{"formula": "Pd3Ir4TiBa2", "sg": "P-4m2", "xc": "ML-DFT-r2SCAN", "real part of the dielectric constant at a wavelength of 633 nm": -0.3}
{"formula": "IrNi2B", "sg": "C2/m", "xc": "ML-DFT-r2SCAN", "real part of the dielectric constant at a wavelength of 633 nm": -8.7}
{"formula": "Co4NbMo", "sg": "F-43m", "xc": "ML-DFT-r2SCAN", "real part of the dielectric constant at a wavelength of 633 nm": -1.4}
{"formula": "AlAuSc", "sg": "Pnma", "xc": "ML-DFT-r2SCAN", "real part of the dielectric constant at a wavelength of 633 nm": -2.1}
{"formula": "IrPd2Mg6", "sg": "Pmm2", "xc": "ML-DFT-r2SCAN", "real part of the dielectric constant at a wavelength of 633 nm": -9.5}
{"formula": "ScNa2Bi2O4S2", "sg": "I4/mmm", "xc": "ML-r2SCAN+rVV10", "real part of the dielectric constant at a wavelength of 633 nm": 5.0}
{"formula": "AlNi2Y2", "sg": "C2/c", "xc": "ML-DFT-r2SCAN", "real part of the dielectric constant at a wavelength of 633 nm": -4.6}
{"formula": "InSi14Sn21Bi", "sg": "Imma", "xc": "ML-r2SCAN+rVV10", "real part of the dielectric constant at a wavelength of 633 nm": 10.4}
{"formula": "Ga3InLa4", "sg": "R-3m", "xc": "ML-DFT-r2SCAN", "real part of the dielectric constant at a wavelength of 633 nm": -4.3}
{"formula": "Sn2Sc6CN", "sg": "P4/mmm", "xc": "ML-DFT-r2SCAN", "real part of the dielectric constant at a wavelength of 633 nm": 6.8}
{"formula": "Al2AuPd4Y", "sg": "I4/mmm", "xc": "ML-DFT-r2SCAN", "real part of the dielectric constant at a wavelength of 633 nm": 1.2}
{"formula": "Fe3Ta2La", "sg": "P4/mmm", "xc": "ML-DFT-r2SCAN", "real part of the dielectric constant at a wavelength of 633 nm": 0.9}
{"formula": "Au8Ru7OsHf4", "sg": "Cmmm", "xc": "ML-DFT-r2SCAN", "real part of the dielectric constant at a wavelength of 633 nm": 4.0}
{"formula": "Sn2Pd6S", "sg": "P-62m", "xc": "ML-DFT-r2SCAN", "real part of the dielectric constant at a wavelength of 633 nm": -6.2}
{"formula": "Zn4CuIr3", "sg": "R-3m", "xc": "ML-DFT-r2SCAN", "real part of the dielectric constant at a wavelength of 633 nm": -3.4}
{"formula": "CaIn4Ru5", "sg": "P4/mmm", "xc": "ML-DFT-r2SCAN", "real part of the dielectric constant at a wavelength of 633 nm": 1.3}